Rough figures, taken from calculations and perturbed at random.

For Zn_i migration in carborundum (P63mc, 4H, neutral charge state), the approximate HSE06 Em in the (0 0 1) plane is about 0.62 eV.
The approximate HSE06 with spin–orbit coupling prediction for the hole barrier from In0.6875Al0.3125As into In0.375Al0.625As of In0.6875Al0.3125As/In0.375Al0.625As on InP(001) is about 0.24 eV.
Approximate r²SCAN puts the vacancy formation energy for diffusion of Ti-site W via Ti vacancies in titanium (P63/mmc, hcp) at 2.52 eV.
Based on approximate HSE06, the association energy (neutral pair from neutral constituents, energy released on pairing) for the Ni-Zn pair (Ni_i–Zn_Si) in c-elemental silicon is estimated at 1.39 eV.
For the Cu-C pair (Cu_i–C_O) in monoclinic hafnium dioxide (P21/c) (remark: C_O–Cu_i(+5) may not be converged; a level of C_O–Cu_i may be missing), the approximate PBE0 association energy ((C_O-Cu_i)^{5+} formed from C_O^{4+} + Cu_i^{+}, energy released on pairing) is 0.0 eV.
Approximate r2SCAN+rVV10 predicts the work of separation for the half-Heusler YNiSb(110)/skutterudite IrAs3(110) interface to be about 2.50 J m-2.
Within approximate r²SCAN, the substitutional impurity energy on the germanium site in the sixth atomic plane of Si0.75Ge0.25, referenced to the principal interface site for As substituting for Ge or Si at the Si/Si0.75Ge0.25(001) interface (1.66×10¹⁴/cm²) (remark: the alloy is an ordered stand-in) comes to 0.00 eV.
Using approximate HSE06, we find that the max. ETS over solute jumps for diffusion of O-site S via O vacancies in gallia (C2/m, β-phase, 2+ charge state) is 1.23 eV.
For the O-C pair (O_i–C_Al) in sapphire (aluminium oxide), the double donor level (2+/+) above Ev at the approximate HSE06 level of theory is about 1.5 eV.
In the case of the La-C pair (La_Al–C_O) in α-aluminium oxide (remark: the host may rearrange around C_O–La_Al(+2)), the transition level (2+/0) above Ev from approximate HSE06 is 3.14 eV.
System: Ru migration by the interstitial mechanism in SnO2 (P42/mnm, rutile, charge +2) (remark: At the highest saddle the closed shell isn't the lowest electronic state; If the spin changes on the way, to 2 unpaired electrons, the barrier in r2SCAN could be as low as 1.88 eV); functional: approximate r²SCAN; 3D migration barrier: 2.3 eV.
In approximate HSE06, the double acceptor level (−/2−) above Ev associated with the Li-B pair (Li_Al–B_Al) in 2H-aluminium nitride is about 2.3 eV.
For the triple donor level (3+/2+) below Ec for the vacancy-N pair (Vac_O–N_O) in theta-aluminium oxide (C2/m) (remark: a lower state of N_O–v_O(+2) may be missing), the approximate HSE06 value is about 6.2 eV.
